GaN–a-P0.8B0.2O0.33N0.78 interface by ML-r2SCAN with hybrid band edges (remark: a learned potential made the glass; this method failed a lab check) -> electron barrier 3.5 eV
Si–a-Ga0.6Y0.4O1.5 interface by ML-r2SCAN with hybrid band edges (remark: a learned potential made the glass; this method failed a lab check) -> electron barrier 0.4 eV
amorphous Nb0.6Dy0.4O2.1 on 4H-SiC by ML-r2SCAN with hybrid band edges (remark: a learned potential made the glass; this method failed a lab check; 4f levels left out) -> electron barrier -0.3 eV
amorphous Ta0.6La0.4O1.8N0.2 on Si by ML-r2SCAN with hybrid band edges (remark: a learned potential made the glass; this method failed a lab check) -> electron barrier 1.1 eV
GaN–a-La0.6Hf0.4O1.46N0.16 interface by ML-r2SCAN with hybrid band edges (remark: a learned potential made the glass; this method failed a lab check) -> electron barrier 1.6 eV
amorphous Ti0.5Y0.5O1.27N0.32 on monolayer WS2 by ML-r2SCAN with hybrid band edges (remark: a learned potential made the glass; this method failed a lab check) -> electron barrier 1.7 eV
amorphous Y0.9Ga0.1O1.5 on 3C-SiC by ML-r2SCAN with hybrid band edges (remark: a learned potential made the glass; this method failed a lab check) -> electron barrier 2.6 eV
GaN–a-ZnO0.73N0.18 interface by ML-r2SCAN with hybrid band edges (remark: a learned potential made the glass; this method failed a lab check) -> electron barrier -0.8 eV
amorphous Ga0.8Hf0.2O1.6 on monolayer WSe2 by ML-r2SCAN with hybrid band edges (remark: a learned potential made the glass; this method failed a lab check) -> electron barrier -0.1 eV
GaAs–a-Sc0.8Y0.2O1.5 interface by ML-r2SCAN with hybrid band edges (remark: a learned potential made the glass; this method failed a lab check) -> electron barrier 2.0 eV
amorphous Zr0.7Ba0.3O1.03N0.44 on monolayer MoSe2 by ML-r2SCAN with hybrid band edges (remark: a learned potential made the glass; this method failed a lab check) -> electron barrier 2.3 eV
SiGe3–a-Si0.6B0.4O1.8 interface by ML-r2SCAN with hybrid band edges (remark: a learned potential made the glass; this method failed a lab check) -> electron barrier 4.3 eV
monolayer MoSe2–a-Al0.7Ga0.3O1.09N0.27 interface by ML-r2SCAN with hybrid band edges (remark: a learned potential made the glass; this method failed a lab check) -> electron barrier 0.9 eV
GaN–a-La0.9Hf0.1O1.13N0.28 interface by ML-r2SCAN with hybrid band edges (remark: a learned potential made the glass; this method failed a lab check) -> electron barrier 1.0 eV
GaN–a-Ti0.7Pb0.3O2 interface by ML-r2SCAN with hybrid band edges (remark: a learned potential made the glass; this method failed a lab check) -> electron barrier 0.7 eV
4H-SiC–a-Nb0.6Si0.4O1.22Mg0.52 interface by ML-r2SCAN with hybrid band edges (remark: a learned potential made the glass; this method failed a lab check) -> electron barrier 0.3 eV
amorphous Be0.9Ge0.1O1.1 on GaN by ML-r2SCAN with hybrid band edges (remark: a learned potential made the glass; this method failed a lab check) -> electron barrier 2.6 eV
amorphous Pr0.6Al0.4O1.5 on GaN by ML-r2SCAN with hybrid band edges (remark: a learned potential made the glass; this method failed a lab check; 4f levels left out) -> electron barrier 1.9 eV
Ge–a-Sm2Er2O9 interface by ML-r2SCAN with hybrid band edges (remark: a learned potential made the glass; this method failed a lab check; 4f levels left out) -> electron barrier 2.7 eV
amorphous Zn0.5Nb0.5O1.27N0.32 on InP by ML-r2SCAN with hybrid band edges (remark: a learned potential made the glass; this method failed a lab check) -> electron barrier 1.4 eV
3C-SiC–a-Zr0.8Ca0.2O1.8 interface by ML-r2SCAN with hybrid band edges (remark: a learned potential made the glass; this method failed a lab check) -> electron barrier 2.3 eV
4H-SiC–a-Eu0.6Si0.4O1.24N0.31 interface by ML-r2SCAN with hybrid band edges (remark: a learned potential made the glass; this method failed a lab check) -> electron barrier 0.8 eV
SiGe3–a-Be0.8Si0.2O1.2 interface by ML-r2SCAN with hybrid band edges (remark: a learned potential made the glass; this method failed a lab check) -> electron barrier 3.7 eV
GaN–a-Y0.7Si0.3O1.65 interface by ML-r2SCAN with hybrid band edges (remark: a learned potential made the glass; this method failed a lab check) -> electron barrier 2.2 eV